Machine-learning estimates (not calculations):

We ran ML-r2SCAN+rVV10 with HSE06 band edges on I4_1/amd TaBO4(100) covered by I4/mmm Sr3Ti2O7(001) and found that its Ev(Sr3Ti2O7) - Ev(TaBO4) is 2.43 eV.
We ran ML-HSE06 hybrid DFT on Nb replacing Ti in monoclinic TiBa2S4 (space group P2_1/m, no. 11) (remark: further charges may be stable) and found that its trap level Et − Ev (1+/0) is 2.54 eV.
When a Fm-3m HfC(100)/F-43m Li2AgSb(110) Schottky contact is calculated with ML-r2SCAN+rVV10 with HSE06 band edges (remark: this method failed a lab check), the electron Schottky barrier is 1.02 eV.
We ran an ML model of the study of adsorption in HSE06 (starting from r2SCAN's structures) on orthorhombic La3Mn3Ge11Ru3 (130) (space group Cmcm, no. 63) and found that its hybrid-DFT (HSE06) adsorption energy for *H is -0.50 eV.
When tetragonal NiCo2FeLa4Si4 (space group P-42m, no. 111) is calculated with ML-r2SCAN meta-GGA, the formation energy from the elements is -0.61 eV/atom.
We ran ML-r2SCAN+rVV10 on amorphous In75Sn18Ge7 oxide (remark: a learned potential made the glass) and found that its formation energy per atom is -1.77 eV/atom.
When triclinic Rh14Ni7Zn12Zr3 (space group P1, no. 1) is calculated with ML-r2SCAN meta-GGA, the room-temperature resistivity is 35.2 uOhm cm.
When β-(AlxIn1−x)2O3 (x = 0.75)/β-Al1.25In0.25Ga0.5O3, pseudomorphic on β-Al1.25In0.25Ga0.5O3(001) is calculated with an ML model of a dielectric-dependent hybrid + spin-orbit coupling (remark: this method failed a lab check), the Ec(β-Al1.25In0.25Ga0.5O3) - Ec(β-Al1.5In0.5O3) is -0.13 eV.
We ran ML-r2SCAN meta-GGA on SrSi2S5 (space group I-42d) and found that its average LTC at 300 K excluding isotope scattering, from r2SCAN Boltzmann transport calculations is 0.85 W/m·K.
When an AuAl2/ZnO(000-1) stack is calculated with ML-r2SCAN with HSE06 band edges (remark: this method failed a lab check), the electron Schottky barrier is 0.21 eV.
We ran ML-r2SCAN meta-GGA on monoclinic Rh4U2Y3 (10-1) (space group C2/m, no. 12) and found that its vacuum work function is 3.10 eV.
We ran ML-HSE06 hybrid DFT on non-crystalline Ge25Te22Se53 (at.%) (remark: a learned potential made the glass) and found that its estimated band gap excluding tail states is 1.95 eV.
We ran ML-HSE06 hybrid DFT on non-crystalline Ge26As12Sb10Se4S48 (at.%) (remark: a learned potential made the glass) and found that its estimated band gap excluding tail states is 2.24 eV.
We ran ML-r2SCAN+rVV10 on the (001) surface of CsRbCdBr4 (space group P21/m) and found that its specific surface energy is 0.18 J/m².
We ran ML-r2SCAN meta-GGA on the (11-22) surface of Hf6Ge8Mo3Rh4 (space group P-31m) and found that its vacuum work function is 4.25 eV.
When orthorhombic Rb3I2Br (space group P222_1, no. 17) is calculated with ML-r2SCAN+rVV10, the effective hole mass is 4.1 m_0.
We ran ML-r2SCAN and r2SCAN+rVV10 on orthorhombic TiAu2SrSe4 (space group I222, no. 23) and found that its static εr is 16.9.
When tetragonal InTcRh2 (100) (space group P-4, no. 81) is calculated with ML-r2SCAN meta-GGA, the vacuum work function is 4.45 eV.
When the (11-1) surface of EuAmZrVO6 (space group Cm) is calculated with ML-r2SCAN meta-GGA, the specific surface energy is 1.27 J/m².
When amorphous Hf59Nb41 oxide is calculated with ML-r2SCAN+rVV10 (remark: a learned potential made the glass), the formation energy per atom is -3.35 eV/atom.
When tetragonal ordered Na0.5Li0.5GaTe2 (space group I-4, no. 82) (temperature: 300) is calculated with ML-r2SCAN meta-GGA, the average LTC at 300 K excluding isotope scattering, from r2SCAN Boltzmann transport calculations is 1.48 W/m·K.
When tetragonal KRbO (space group P4/nmm, no. 129) is calculated with ML-r2SCAN meta-GGA, the electronic dielectric permittivity εel (r2SCAN meta-GGA) is 3.04.
We ran ML-r2SCAN+rVV10 on monoclinic ZrPdSeS5 (space group Pm, no. 6) and found that its effective hole mass is 0.83 m_0.
When orthorhombic Ni6MoSb (121) (space group Pmm2, no. 25) is calculated with an ML model of the study of adsorption in HSE06 (starting from r2SCAN's structures), the hybrid-DFT (HSE06) adsorption energy for *S is -2.29 eV.
We ran ML-r2SCAN+rVV10 on monolayer WSe2 supported on Ti(11-20) and found that its unrelaxed W_sep is 1.73 J/m².
We ran ML-r2SCAN meta-GGA on tetragonal Pt4PdSr2Ge3 (space group P-4m2, no. 115) and found that its formation energy from the elements is -0.77 eV/atom.
When orthorhombic AlSc2P (010) (space group Cmcm, no. 63) is calculated with ML-r2SCAN+rVV10, the vacuum work function is 4.12 eV.
When Al0.125Ga0.875As0.375P0.625/Al0.3125Ga0.6875P0.625Sb0.375, pseudomorphic on Si(110) is calculated with ML-HSE06 + spin-orbit coupling (remark: this method failed a lab check), the Ev(Al0.125Ga0.875As0.375P0.625) - Ev(Al0.3125Ga0.6875P0.625Sb0.375) is -0.65 eV.
When triclinic C4H13NO6P2Zn (space group P-1, no. 2) is calculated with ML-HSE06 hybrid DFT, the estimated band gap is 7.00 eV.
When amorphous Hf80Zr13Al7 oxynitride with 82% N is calculated with ML-r2SCAN+rVV10 (remark: a learned potential made the glass), the formation energy per atom is -2.10 eV/atom.
We ran ML-r2SCAN+rVV10 on R-3m KPrO2(0001)/Pm-3n Nb3Sn(100) (remark: this method failed a lab check) and found that its work of separation per unit area is 0.43 J/m².
When monoclinic Sc4BaK3AsSe7 (30-1) (space group Cm, no. 8) (from the bulk band edges) is calculated with ML-r2SCAN meta-GGA, the ionisation energy is 4.06 eV.